Ga3Fe4Cu18IrPt6 (space group P2_1/m, #11) by ML-r2SCAN -> plasmonic FOM (−Re ε/Im ε) at 633 nm 0.38
AgAs4Se5 (space group I4/mmm, #139) by ML-r²SCAN+rVV10 -> plasmonic FOM (−Re ε/Im ε) at 633 nm 0.66